Surrogate-model predictions

- CoSi(111)/Cu(100): surrogate r2SCAN+rVV10 work of separation per unit area 3.28 J m⁻²
- Pm-3m AuZn(100) on Fd-3m PrPt2(110): surrogate r2SCAN+rVV10 work of separation per unit area 2.88 J m⁻²
- CuAu(001)/SrTl(100): surrogate r2SCAN+rVV10 work of separation per unit area 2.51 J m⁻²
- NiS(022̄1)/TiRu(111): surrogate r2SCAN+rVV10 work of separation per unit area 3.4 J m⁻²
- YSi(001)/Ni(111): surrogate r2SCAN+rVV10 work of separation per unit area 3.18 J m⁻²
- PtGe(001)/BaSnO₃(100): surrogate r2SCAN+rVV10 (remark: this method failed a lab check: work of separation) work of separation per unit area 1.53 J m⁻²
- P63/mmc Hf(10-10) on P63/mmc Nd(0001): surrogate r2SCAN+rVV10 work of separation per unit area 2.66 J m⁻²
- PtSb(101̄0)/Tm(0001): surrogate r2SCAN+rVV10 work of separation per unit area 3.04 J m⁻²